Estimated by a model fitted to DFT

1. Si2N2O in Cmc21, B migration by the interstitial mechanism, orthorhombic, charge +1: ML-estimated r²SCAN migration barrier 1.36 eV
2. cubic diamond (carbon), pair made of an Au substitutional and the C self-interstitial: ML-HSE (remark: shallow levels aren't counted) charge-state transition level (+/0) referenced to the VBM 1.78 eV
3. β-gallium(III) oxide in C2/m, pair made of substitutional Hf on the Ga site and substitutional Ta on the Ga site: estimated HSE binding energy of the complex (energy released on pairing) for Fermi level at the host's own trapped hole's level -0.62 eV
4. m-zirconium dioxide, pair made of interstitial F and interstitial Ni: surrogate HSE binding energy of the complex (energy released on pairing) for F_i′ + Ni_i• ⇌ (F_i–Ni_i)× 0.54 eV
5. monoclinic hafnia, pair made of interstitial Be and interstitial N: ML-HSE binding energy of the complex (energy released on pairing) for Be_i•• + N_i••• ⇌ (Be_i–N_i)••••• -0.83 eV
6. HfZrO4 in Pc, Ta on Hf's site next to interstitial Cu, an ordered alloy: ML-HSE binding energy of the complex (energy released on pairing) for Ta_Hf× + Cu_i′ ⇌ (Ta_Hf–Cu_i)′ 0.62 eV
7. 2H-tungsten diselenide, pair made of substitutional Na on the W site and substitutional Ta on the W site: estimated HSE binding energy of the complex (energy released on pairing) for Na_W• + Ta_W′ ⇌ (Na_W–Ta_W)× 0.74 eV
8. calcium fluoride in Fm-3m, pair made of substitutional In on the Ca site and substitutional Y on the Ca site: surrogate HSE binding energy of the complex (energy released on pairing) for In_Ca′ + Y_Ca• ⇌ (In_Ca–Y_Ca)× 0.72 eV